| formula | theory | remark | conduction band step from the first layer to the second layer [eV] |
|---|---|---|---|
| strontium stannate/lanthanum scandate heterostructure, pseudomorphic on Ba₀.₅Sr₀.₅TiO₃(001) | an ML model of a dielectric-dependent hybrid+SOC | this method failed a lab check | 2.5 |